Estimated by a model fitted to DFT

We ran surrogate HSE06 on a sulfur-on-oxygen substitution paired with an aluminum-on-titanium substitution in anatase (titanium(IV) oxide) (remark: shallow levels aren't counted) and found that its charge-state transition level (3+/+) referenced to the VBM is 2.26 eV.

We ran estimated HSE06 on a fluorine interstitial defect paired with a substitutional sulfur dopant in cubic diamond (carbon) (remark: shallow levels aren't counted) and found that its charge-state transition level (+/0) referenced to the VBM is 3.38 eV.

We ran estimated HSE06 on a selenium-on-oxygen substitution paired with a boron-on-hafnium substitution in monoclinic hafnium(IV) oxide (space group No. 14) (remark: shallow levels aren't counted) and found that its charge-state transition level (-/2-) referenced to the VBM is 5.43 eV.

We ran estimated HSE06 on a beryllium interstitial defect paired with a tin-on-gallium substitution in cubic gallium monoarsenide (remark: shallow levels aren't counted) and found that its charge-state transition level (3+/+) referenced to the VBM is 0.57 eV.

We ran ML-HSE06 on a hydrogen interstitial defect paired with a barium-on-tin substitution in rutile tin(IV) oxide (space group No. 136) (remark: shallow levels aren't counted) and found that its charge-state transition level (2+/+) referenced to the VBM is 0.07 eV.

When an yttrium-on-boron substitution paired with an yttrium-on-boron substitution in zincblende boron nitride is calculated with ML-HSE06 (remark: shallow levels aren't counted), the charge-state transition level (+/0) referenced to the VBM is 0.97 eV.

We ran surrogate HSE06 on I on N's site next to P on N's site in wurtzite GaN (space group P63mc) (remark: shallow levels aren't counted) and found that its charge-state transition level (2+/0) referenced to the VBM is 2.89 eV.

We ran estimated HSE06 on C on O's site next to interstitial F in hexagonal La2O3 (space group P-3m1) (remark: shallow levels aren't counted) and found that its charge-state transition level (3+/+) referenced to the VBM is 3.03 eV.